Task: estimate the ML-r2SCAN result for Cr1 Ir5 V4 in No. 166.
Answer: √⟨v_F²⟩ 3.1 ×10⁵ m/s

Task: estimate the ML-r2SCAN result for Ca2 Fe1 Sn2 in No. 12.
Answer: figure of merit ρ0λ 127 ×10⁻¹⁶ Ω m²

Q: What does ML-r2SCAN give for Fe1 Mn1 Sc2 in No. 123?
A: The charge-current spin polarization Pj is 43 %.

Task: estimate the ML-r2SCAN result for C3 Cu5 Mo5 O2 Y5 in No. 147.
Answer: ρλ product along the least favorable axis 59 ×10⁻¹⁶ Ω m²